Surrogate-model predictions:

ML-r²SCAN+rVV10 run on Ag2TaNbTe6 (silver tantalum niobium telluride) (R3) finished: ΔH_f = -0.24 eV per atom
ML-r²SCAN+rVV10 run on K3LuAs2 (Ibam) finished: ΔH_f = -0.86 eV per atom
ML-r2SCAN meta-GGA run on Au4GdInPd2Pt2 (P1) finished: ΔH_f = -0.49 eV per atom
ML-HSEsol run on CuGe7La16Se32 (P-43m) finished: ΔH_f = -1.66 eV per atom